A fitted model's guesses (not simulated directly)

[ML-DFT (r2SCAN)] interface between Ta3Bi and zirconia (remark: a learned potential made the glass): work of adhesion Wad for rigid separation = 0.85 J/m^2
[ML-DFT (r2SCAN)] interface between Re3Y and silica (remark: a learned potential made the glass): work of adhesion Wad for rigid separation = 2.32 J/m^2
[ML-DFT (r2SCAN)] interface between crystalline technetium and alumina, with 2 interfacial O atoms per nm² (remark: a learned potential made the glass): work of adhesion Wad for rigid separation = 1.72 J/m^2
[ML-DFT (r2SCAN)] interface between crystalline Hf3Nb and hafnium silicate, with 7 interfacial O atoms per nm² (remark: a learned potential made the glass): work of adhesion Wad for rigid separation = 1.81 J/m^2
[ML-DFT (r2SCAN)] interface between Tc3Ta and silica (remark: a learned potential made the glass): work of adhesion Wad for rigid separation = 1.65 J/m^2
[ML-DFT (r2SCAN)] interface between SiTa and alumina (remark: a learned potential made the glass): work of adhesion Wad for rigid separation = 1.33 J/m^2
[ML-DFT (r2SCAN)] Tc3Ru on amorphous HfSiO4 (remark: a learned potential made the glass): work of adhesion Wad for rigid separation = 1.44 J/m^2
[ML-DFT (r2SCAN)] crystalline WZr on amorphous SiO2 (remark: a learned potential made the glass): work of adhesion Wad for rigid separation = 3.05 J/m^2
[ML-DFT (r2SCAN)] interface between Ba3Co and zirconia (remark: a learned potential made the glass): work of adhesion Wad for rigid separation = 2.77 J/m^2
[ML-DFT (r2SCAN)] crystalline SnC on amorphous ZrO2 (remark: a learned potential made the glass): work of adhesion Wad for rigid separation = 1.50 J/m^2
[ML-DFT (r2SCAN)] interface between BeGa and alumina (remark: a learned potential made the glass): work of adhesion Wad for rigid separation = 1.67 J/m^2
[ML-DFT (r2SCAN)] interface between Pd3Al and silica (remark: a learned potential made the glass): work of adhesion Wad for rigid separation = 0.37 J/m^2
[ML-DFT (r2SCAN)] interface between Hf3Tl and hafnium oxide (remark: a learned potential made the glass): work of adhesion Wad for rigid separation = 2.82 J/m^2
[ML-DFT (r2SCAN)] Pt3Bi on amorphous HfSiO4 (remark: a learned potential made the glass): work of adhesion Wad for rigid separation = 0.32 J/m^2
[ML-DFT (r2SCAN)] interface between Ni3Mn and zirconia (remark: a learned potential made the glass): work of adhesion Wad for rigid separation = 1.88 J/m^2
[ML-DFT (r2SCAN)] crystalline CrTa on amorphous ZrO2 (remark: a learned potential made the glass): work of adhesion Wad for rigid separation = 3.71 J/m^2
[ML-DFT (r2SCAN)] interface between HfZr and hafnium silicate (remark: a learned potential made the glass): work of adhesion Wad for rigid separation = 2.95 J/m^2
[ML-DFT (r2SCAN)] interface between crystalline PdRu and hafnium oxide (remark: a learned potential made the glass): work of adhesion Wad for rigid separation = 1.39 J/m^2
[ML-DFT (r2SCAN)] PtHf on amorphous ZrO2 (remark: a learned potential made the glass): work of adhesion Wad for rigid separation = 3.76 J/m^2
[ML-DFT (r2SCAN)] interface between crystalline TaZrN2 and alumina (remark: a learned potential made the glass): work of adhesion Wad for rigid separation = 1.06 J/m^2
[ML-DFT (r2SCAN)] CaAl on amorphous HfO2 with 4.5 O/nm² between them (remark: a learned potential made the glass): work of adhesion Wad for rigid separation = 3.00 J/m^2
[ML-DFT (r2SCAN)] interface between Au3W and silica (remark: a learned potential made the glass): work of adhesion Wad for rigid separation = 0.11 J/m^2
[ML-DFT (r2SCAN)] interface between CaGa and alumina (remark: a learned potential made the glass): work of adhesion Wad for rigid separation = 2.34 J/m^2
[ML-DFT (r2SCAN)] interface between MoCu3 and alumina, with 7 interfacial O atoms per nm² (remark: a learned potential made the glass): work of adhesion Wad for rigid separation = 2.26 J/m^2